A fitted model's guesses for known or invented materials.

Task: estimate the ML-r2SCAN meta-GGA result for Y4Pd3Li in Pmm2.
Answer: product of resistivity and electron mean free path along the least favourable axis 31.0 ×10⁻¹⁶ Ω m²

Q: What does ML-r2SCAN meta-GGA give for Na3CrH7 in P6_1, No. 169?
A: The electron DOS effective mass is 2.20 mₑ.